Estimates for ideal, clean interfaces

ML-r²SCAN+rVV10 run on orthorhombic Ir₂Si (001)/rock-salt InTe (110) interface finished: ideal work of separation (W_sep) = 2.1 J m⁻²
ML-r²SCAN+rVV10 run on Pm-3m Sc3InN(110) on Pnnm PtO2(110) (remark: this method failed a lab check: work of separation) finished: ideal work of separation (W_sep) = 4.8 J m⁻²
ML-r²SCAN+rVV10 run on cubic Nb₃Ge (111)/hexagonal NbSe₂ (0001) interface finished: ideal work of separation (W_sep) = 2.5 J m⁻²
ML-r²SCAN+rVV10 run on hexagonal Pt₂B (0001)/rhombohedral NaYS₂ (0001) interface (remark: this method failed a lab check: work of separation) finished: ideal work of separation (W_sep) = 0.6 J m⁻²